Machine-learning estimates, not calculations

3C-carborundum in #216, Ge_C-Ga_Si by ML-HSE06 (remark: shallow levels aren't counted) => transition level above valence band (+1/0) 0.39 eV